Estimates, from a fitted model

# ML-estimated Debye temperature Θ_D [K]; ML-estimated T_m [kelvin]
Gd-In-Co compound Gd$_{2}$In$_{8}$Co is 212 1222
Pd-Rh compound Pd$_{0.96}$Rh$_{0.04}$ [Fm$\bar{3}$m] is 278 1748
F2 is 157 78.0
Ta$_{3}$TlCrAg$_{21}$S$_{20}$ is 157 1039
Ag5Ba2O6 is 216 1165
Mo-Re compound Mo$_{0.96}$Re$_{0.04}$ is 451 2782
Ce-Mg-Bi compound Ce$_{5}$Mg$_{40.6}$Bi$_{0.4}$ is 325 1002
LaTe2Pt is 185 1634
Ba2CuO3 is 334 1805
Ta$_{0.96}$Hf$_{0.04}$C$_{0.97}$ (tantalum hafnium carbide) [Fm$\bar{3}$m] is 586 4060
BaBe2Sb2 is 279 1554
La$_{5}$In$_{4}$Sb$_{6}$ (lanthanum indium antimonide) is 208 1504
VB$_{1.5}$P$_{0.5}$ is 921 2609
Sr$_{2}$CoTe$_{0.7}$W$_{0.3}$O$_{6}$ [I4/m] is 404 1832
Mo3Si3Os2 is 370 2160
TiCrGa$_{2}$Si$_{4}$ (titanium chromium gallium silicide) is 534 1264
Cs$_{6}$KIrO$_{6}$ (cesium potassium iridium oxide) is 161 966
Pb1.29Bi0.71Pd is 152 754
Ca$_{7}$Cu$_{2}$Sb$_{4}$As$_{2}$ is 284 1507
Sm-Rh-Zr compound SmRh$_{4}$Zr [F$\bar{4}$3m] is 302 1928
Y-Ni-Pd compound YNi$_{1.8}$Pd$_{0.2}$ is 311 1503
barium phosphide (Ba$_{3}$P$_{2}$) is 193 1586
Rb-Ag-Pd compound RbAg$_{6}$Pd$_{4}$ is 232 1280
Li-Be compound LiBe$_{13}$ is 1222 1650